Source of all values: a machine-learned model estimating the named method's output, not calculations or measurements. Some random noise has been added.

Density functional theory with ML-predicted HSE06 puts the binding energy for Hf at a site normally held by Te in the first coordination shell of Sb on the Mo sublattice in monolayer MoTe2 (remark: all defects neutral) at about 2.1 eV.
The table lists the ML-predicted r2SCAN interface segregation energy (lowest-energy interface site minus semiconductor bulk site) for the Al_i defect at the junction of Cr (bcc) and Si(111) (remark: an idealized interface) as -2.2 eV.
With the ML-predicted HSE06 functional, the pair binding strength (energy by which the neutral pair lies below its separate neutral constituents) for Li at an interstitial site paired with the Au-on-Ge substitution at nearest-neighbour distance in germanium works out to 0.99 eV.
What does ML-predicted r2SCAN give for the segregation energy (dopant energy at the best interface site minus that inside the semiconductor) of interstitial Ta at the Si(001) face beneath a layer of MoN (remark: an idealized interface)? -2.6 eV.
